Output of a DFT surrogate for materials that may not exist (not first-principles results)

Task: estimate the ML-DFT-r2SCAN result for glassy 39ZrO2·36HfO2·25SiO2 (remark: a learned potential made the glass).
Answer: ε(0) 15.5

Task: estimate the ML-DFT-r2SCAN result for glassy As22Se45S33 (remark: a learned potential made the glass).
Answer: ε(0) 8.2

Task: estimate the ML-DFT-r2SCAN result for glassy 25.8In2O3·39GeO2·35.2HfO2 (remark: a learned potential made the glass).
Answer: ε(0) 14.2

Task: estimate the ML-DFT-r2SCAN result for amorphous Zr69Si15Sr9Y7 oxide (remark: a learned potential made the glass).
Answer: ε(0) 18.5

Q: What does ML-DFT-r2SCAN give for glassy Hf0.52Te0.43Sr0.05O1.593N0.238 (remark: a learned potential made the glass)?
A: The ε(0) is 18.2.

Q: What does ML-DFT-r2SCAN give for amorphous Al59Y41 oxide (remark: a learned potential made the glass)?
A: The ε(0) is 12.6.

Q: What does ML-DFT-r2SCAN give for amorphous B oxynitride with 17% N (remark: a learned potential made the glass)?
A: The ε(0) is 3.89.

Q: What does ML-DFT-r2SCAN give for glassy 78Bi2O3·22In2O3 (remark: a learned potential made the glass)?
A: The ε(0) is 23.2.